## yttrium ruthenium oxide (Y2RuO6) (space group Cm)
ML-DFT-r2SCAN results
shear modulus: 50 GPa

## palladium cobalt boride (Pd2CoB2) (space group Immm)
ML-DFT-r2SCAN results
plasma frequency: 4.4 eV

## Sn4Si (space group Imma), (101) surface
ML-DFT-r2SCAN results
surface energy: 0.7 J/m2

## interface of lanthanum scandate with SrZrxSn1−xO3 (x = 0.75), pseudomorphic on SrTiO3(001)
an ML model of a dielectric-dependent hybrid + spin-orbit coupling results
remark: this method failed a lab check
hole barrier from the first layer into the second: 0.7 eV